{"compound": "LiMnTe2", "space_group": "I-4m2", "method": "ML-r2SCAN+rVV10", "states at Fermi level [per eV per atom]": 0.33}